Surrogate-model predictions

- TaN (10$\bar{1}$0) [P$\bar{6}$2m] on a Tl (10$\bar{1}$0) substrate: estimated r2SCAN+rVV10 work per unit area to separate the interface into two free surfaces 2.03 J m⁻²
- tetragonal YSi$_{2}$ (101) on a NdSe (100) substrate: estimated r2SCAN+rVV10 work per unit area to separate the interface into two free surfaces 1.37 J m⁻²
- CuZn (110) on matlockite-type LaOBr (001): estimated r2SCAN+rVV10 (remark: this method failed a lab check: a work of adhesion's change between two substrates) reversible work per unit area to separate the interface into two free surfaces 0.27 J m⁻²
- VTc (110) on a Ti$_{2}$AlN (0001) substrate: estimated r2SCAN+rVV10 work per unit area to separate the interface into two free surfaces 5.33 J m⁻²
- Sn (100) on Al$_{2}$O$_{3}$ (11$\bar{2}$0) (corundum type): estimated r2SCAN+rVV10 (remark: this method failed a lab check: a work of adhesion's change between two substrates) reversible work per unit area to separate the interface into two free surfaces 0.57 J m⁻²
- SrMg (111) on a MgBr$_{2}$ (0001) substrate: estimated r2SCAN+rVV10 (remark: this method failed a lab check: work of separation) work per unit area to separate the interface into two free surfaces 0.34 J m⁻²
- Ti$_{3}$O (10$\bar{1}$0) on a V$_{5}$Si$_{3}$ (101) substrate: estimated r2SCAN+rVV10 work per unit area to separate the interface into two free surfaces 4.35 J m⁻²
- Sm$_{2}$O$_{2}$S (0001) on a RbErO$_{2}$ (0001) substrate: estimated r2SCAN+rVV10 work per unit area to separate the interface into two free surfaces 0.11 J m⁻²